Estimated by a model fitted to DFT

Formula; Functional; Remark; Work of separation [J/m²]
P6/mmm TiB2(0001) on Pnma YAlO3(110); ML-predicted r2SCAN+rVV10; this method failed a lab check: work of separation; 2.6
Sc (0001)/Mo2N (101) (anti-anatase type); ML-predicted r2SCAN+rVV10; this method has passed no lab check, and failed one on pairs that react; 4.45